Estimates for ideal, clean interfaces

## In₄Se₃(100) [Pnnm] with a NaErS₂(101̄4) [R3̄m] overlayer
ML-estimated r²SCAN+rVV10 results
work of separation: 0.83 J/m²

## ZnO(101̄0) [P6₃mc] with a ThTe(110) [Pm3̄m] overlayer
ML-estimated r²SCAN+rVV10 results
remark: this method failed a lab check: work of separation
work of separation: 2.06 J/m²

## Pnma CsPbBr3(010) on Immm Na2PtO2(001)
ML-estimated r²SCAN+rVV10 results
work of separation: 0.53 J/m²

## P63/mmc Ti2InN(0001) on Pnma PtGe(011)
ML-estimated r²SCAN+rVV10 results
work of separation: 3.72 J/m²

## MgO₂H₂(0001) [P3̄m1] with a Pd₃Sn(100) [Pm3̄m] overlayer
ML-estimated r²SCAN+rVV10 results
remark: this method failed a lab check: work of separation
work of separation: 0.63 J/m²

## SrWO₄(001) [I4₁/a] with a Mo₂B(001) [I4/mcm] overlayer
ML-estimated r²SCAN+rVV10 results
remark: this method failed a lab check: work of separation
work of separation: 1.61 J/m²

## Sb(0001)/Ti₂N(111) interface
ML-estimated r²SCAN+rVV10 results
remark: this method has passed no lab check, and failed one on pairs that react
work of separation: 1.47 J/m²

## ZrTe(112̄0) [P6̄m2] with a Nb₂C(100) [Pnma] overlayer
ML-estimated r²SCAN+rVV10 results
work of separation: 2.46 J/m²